Surrogate-model predictions

quartz (silicon dioxide) (space group P3₂21, No. 154), K interstitial paired with Ca substituting for Si; ML-estimated HSE06 hybrid DFT; binding energy (positive if they attract) (Fermi level at the conduction band's bottom): 0.27 eV
cubic gallium(III) phosphide, Y substituting for Ga paired with Ti substituting for Ga; ML-predicted HSE06 hybrid DFT; binding energy (positive if they attract) (Ti_Ga(+1) + Y_Ga(0) → Ti_Ga–Y_Ga(+1)): 0.15 eV
polar orthorhombic hafnia (space group Pca2₁, No. 29), In substituting for Hf paired with Be substituting for Hf; surrogate HSE06 hybrid DFT; binding energy (positive if they attract) (between neutral defects): 1.26 eV
alpha-aluminum oxide, Y substituting for Al paired with Fe substituting for Al; ML-HSE06 hybrid DFT; binding energy (positive if they attract) (Fe_Al(0) + Y_Al(0) → Fe_Al–Y_Al(0)): 0.17 eV
beta-gallium(III) oxide (space group C2/m, No. 12), F interstitial paired with N substituting for O; ML-HSE06 hybrid DFT; binding energy (positive if they attract) (between neutral defects): 1.33 eV
wurtzite gallium(III) nitride, Si substituting for N paired with O substituting for N; surrogate HSE06 hybrid DFT (remark: shallow levels aren't counted); transition level above valence band (+1/0): 1.08 eV
3C-SiC (space group F-43m), vanadium (V, which isn't a vacancy) on C's site next to interstitial Cu; estimated HSE06 hybrid DFT; binding energy (positive if they attract) (vanadium_C(0) + Cu_i(+1) → vanadium_C–Cu_i(+1)): 0.72 eV
diamond cubic silicon (space group Fd3̄m, No. 227), substitutional Se atom paired with a substitutional Ag atom; ML-predicted HSE06 hybrid DFT; binding energy (positive if they attract) (Fermi level at the valence band's top): 1.08 eV